{"formula": "P42/mnm ZnF2(100) on Pmc21 AlInN2(010) [wurtzite (10-10)]", "xc": "ML-r²SCAN+rVV10 with HSE06 band edges", "valence band lineup (ZnF₂ measured from AlInN₂) [eV]": -2.66}
{"formula": "CaSiAs2", "sg": "Pna21", "case": "(210) surface", "xc": "ML-r²SCAN+rVV10", "ionization energy [eV]": 4.60}